Predictions of a model fitted to DFT for possibly hypothetical materials (not first-principles results):

Formula  Theory  Remark  Unrelaxed work of adhesion [J/m²]
film of AlTa on amorphous HfO2, interfacial oxygen 4.5 nm⁻²  ML-r²SCAN  a learned potential made the glass  3.0
crystalline Hf3PtN4 on amorphous Al2O3  ML-r²SCAN  a learned potential made the glass  1.3
film of largely disordered TcZr on amorphous HfO2, interfacial oxygen 7 nm⁻²  ML-r²SCAN  a learned potential made the glass  3.6
film of crystalline NbYN2 on amorphous ZrO2  ML-r²SCAN  a learned potential made the glass  2.6